Crystal; Symmetry; System; Method; E_vac − E_VBM [eV]
orthorhombic CaPdO₃; Cmcm, No. 63; (130) slab; ML-r2SCAN+rVV10; 4.47